{"compound": "MoPdRb2S4", "space_group": "Fddd", "method": "ML-r2SCAN+rVV10", "G [GPa]": 10.1}
{"compound": "NiZrO4", "space_group": "C2/c", "method": "ML-DFT-r2SCAN", "E_f [eV per atom]": -2.22}
{"compound": "TlRuY4", "space_group": "F-43m", "method": "ML-DFT-r2SCAN", "E_f [eV per atom]": -0.39}
{"compound": "amorphous Ge35As11Se54", "method": "ML-DFT-r2SCAN", "remark": "a learned potential made the glass", "static dielectric constant": 12.7}
{"compound": "ScZr3C2As2", "space_group": "P3m1", "method": "ML-DFT-r2SCAN", "plasma frequency ωp [eV]": 3.59}
{"compound": "In0.0625Al0.5625Ga0.375N/Al0.9375In0.0625N heterostructure, pseudomorphic on In0.3125Al0.6875N(0001)", "method": "ML-HSE06 + spin-orbit coupling", "remark": "this method failed a lab check", "conduction band lineup (In0.0625Al0.9375N measured from In0.0625Al0.5625Ga0.375N) [eV]": 0.51}
{"compound": "C10H11Ca4N3O6", "space_group": "C2", "method": "ML-DFT-HSE06", "estimated bandgap energy [eV]": 5.17}
{"compound": "C14H16N2O8Zn", "space_group": "P-1", "method": "ML-DFT-r2SCAN", "high-frequency dielectric constant": 2.92}
{"compound": "amorphous 50.6MgO–20.5Al2O3–28.9GeO2 (mol%)", "method": "an ML model of a learned potential", "mass density (ρ) [g/cm³]": 3.19}
{"compound": "In2BaTe2", "space_group": "R-3m", "method": "ML-DFT-r2SCAN", "remark": "without LO-TO splitting", "ω_max(Γ) [1/cm]": 129}
{"compound": "Al31PdO48", "space_group": "R3", "method": "ML-DFT-r2SCAN", "K0 [GPa]": 253}
{"compound": "amorphous SiO2/HfO2 stack with an oxide layer whose cations are 75% titanium and 25% uranium", "method": "ML-DFT-r2SCAN", "remark": "a learned potential made the glass; this method failed a lab check; the HfO2 is largely crystalline", "threshold voltage shift [V]": -0.181}
{"compound": "PdSnCa2O5", "space_group": "P-1", "system": "palladium on the tin site (Pd_Sn)", "method": "ML-DD-RSH-CAM", "remark": "further charges may be stable", "transition level ε(+1/0) measured from the VBM [eV]": 0.68}
{"compound": "SrMg2As2", "space_group": "P-3m1", "method": "ML-DFT-HSE06", "high-frequency dielectric constant": 7.46}
{"compound": "Y2CaO4", "space_group": "Pnma", "method": "ML-PBE0", "remark": "without LO-TO splitting", "ω_max(Γ) [1/cm]": 650}
{"compound": "Mg2Ge5In", "space_group": "Pbam", "method": "ML-DFT-r2SCAN", "E_f [eV per atom]": 0.06}